Estimated by a model fitted to DFT

monoclinic HfO2, Lu_Hf-P_O pair | surrogate HSE06 | Fermi-level-dependent binding energy at the host's own trapped hole's level 1.33 eV
4H-SiC, interstitial N beside an extra, interstitial Be atom | surrogate HSE06 | binding energy (positive if they attract) (Be_i(+2) + N_i(0) → Be_i–N_i(+2)) 1.5 eV
zinc-blende AlAs, substitutional Na on the Al sublattice paired with Ta replacing an Al atom | ML-predicted HSE06 | binding energy of the -2 complex 0.15 eV
wurtzite AlN, complex of O substituting for N and a Cl_i interstitial | ML-estimated HSE06 | binding energy (positive if they attract) (between neutral defects) 3.77 eV
c-In2O3, first-neighbour pair formed by interstitial Be and Sn at a site normally held by In | estimated HSE06 | binding energy when E_F lies at the conduction band's bottom -0.72 eV
cubic BN, C_N-Mg_B pair | ML-predicted HSE06 | complex binding energy for total charge 0 1.14 eV
HfZrO4 (space group Pc), Cu atom occupying a Hf site next to a V_Zr vacancy, an ordered alloy | estimated HSE06 | stabilization energy of the pair in Cu_Hf(-2) + v_Zr(-2) → Cu_Hf–v_Zr(-4) 0.51 eV
SiGe, ordered as zinc blende (the real alloy is random), indium on the silicon site paired with phosphorus on the germanium site | ML-estimated HSE06 | binding energy, neutral complex from neutral partners 1.88 eV
quartz-type GeO2, Be_i defect next to one In atom in place of a host Ge atom | ML-predicted HSE06 | binding energy when E_F lies at the host's own trapped hole's level 0.4 eV
β-Ga2O3, interstitial H next to a single Y atom replacing Ga | ML-HSE06 | binding energy with pair and constituents neutral 0.13 eV
α-Al2O3, Fe_Al substitution next to a Ni_Al substitution | estimated HSE06 | complex binding energy, Fe_Al(+1) + Ni_Al(0) → Fe_Al–Ni_Al(+1) 0.31 eV
wurtzite GaN, vacancy of Ga next to interstitial Ni | ML-HSE06 | pair binding energy for a Fermi level at mid-gap 3.85 eV
β-Si3N4, complex of Sn occupying one Si site and the P-on-N substitution at nearest-neighbour separation | ML-HSE06 | charge-conserving binding energy for P_N(+2) + Sn_Si(0) → P_N–Sn_Si(+2) 1.06 eV
zinc-blende GaAs, Mo on Ga's site next to Zr on Ga's site | surrogate HSE06 | Fermi-level-dependent binding energy at the valence band's top -0.38 eV
hafnon, HfSiO4, nearest-neighbor pair of substitutional W on the Si sublattice and Ag in place of one Hf atom | surrogate HSE06 | binding energy (positive if they attract) (Fermi level at the conduction band's bottom) -1.89 eV
Si-I, nearest-neighbour configuration of a single Cl atom replacing Si and an extra Li atom between lattice sites | ML-HSE06 | binding energy (attraction positive) for Cl_Si(0) + Li_i(+1) → Cl_Si–Li_i(+1) 0.73 eV
monoclinic ZrO2, Cr_i defect directly beside F substituting for O | surrogate HSE06 | binding energy, neutral complex from neutral partners 0.68 eV
wurtzite ZnO (space group P63mc), Mg on the Zn sublattice and an extra N atom between lattice sites on neighbouring sites | surrogate HSE06 | binding energy (attraction positive) for Mg_Zn(0) + N_i(+1) → Mg_Zn–N_i(+1) 0.17 eV
rutile SnO2, potassium at a tin site next to rhenium replacing a tin atom | ML-HSE06 | binding energy in the neutral charge state 6.94 eV
cubic Y2O3 (space group Ia-3), nearest-neighbor pair of hafnium on the yttrium site and a silver atom occupying an yttrium site | ML-estimated HSE06 | complex binding energy for total charge -1 0.7 eV
quartz (SiO2) (space group P3221), Cu at an interstitial site as a nearest neighbour of Na at an interstitial site | ML-predicted HSE06 | complex binding energy, Cu_i(+1) + Na_i(+1) → Cu_i–Na_i(+2) -0.97 eV
diamond, F at a site normally held by C and the Cu_i defect on neighbouring sites | surrogate HSE06 | neutral-state association energy 4.59 eV
zinc-blende ZnS, nearest-neighbor pair of a Ta_Zn substitution and Fe on the Zn site | estimated HSE06 | binding energy associated with Fe_Zn(0) + Ta_Zn(-1) → Fe_Zn–Ta_Zn(-1) 0.3 eV